crystal & symmetry & method & unscreened free-electron (Drude) plasma energy [eV] \\
\hline
MoTi & I4/mmm, tetragonal & ML-DFT (r2SCAN) & 5.28 \\